# Values estimated by a neural network for real and hypothetical materials

ML-r2SCAN+rVV10 gives ZnInGaTeSe3 (space group P1) (at 300 K) a heat-capacity-weighted anharmonic linewidth-to-frequency ratio in percent of 1.02.
ML-r2SCAN meta-GGA predicts that Zr4W3Pd (space group Pm) has a bulk modulus divided by modulus of rigidity of 3.17.
ML-r2SCAN+rVV10 gives AcTeF (space group P4/nmm) (at 300 K) a lattice thermal diffusivity αL of 2.31 mm²/s.
ML-r2SCAN meta-GGA predicts that Be3InGa5 (space group P-62m) has a characteristic Debye temperature Θ of 238 K.